Surrogate-model predictions

4H-SiC, one F atom in an interstitial position with Hf occupying one C site as its nearest neighbour by ML-predicted HSE06 (remark: shallow levels aren't counted) => ε(+2/+1) above the valence band maximum 0.81 eV
monoclinic HfO2, Si on the O site beside In in place of one Hf atom by ML-estimated HSE06 => charge-conserving binding energy for In_Hf(-1) + Si_O(+2) → In_Hf–Si_O(+1) 1.3 eV
monoclinic ZrO2 (P21/c), P on O's site next to Ti on Zr's site by ML-HSE06 (remark: shallow levels aren't counted) => thermodynamic +7/+5 level above the valence band 1.32 eV
Si-I, cobalt interstitial paired with a Li_i interstitial by ML-HSE06 => binding energy for E_F pinned at the conduction band's bottom 0.27 eV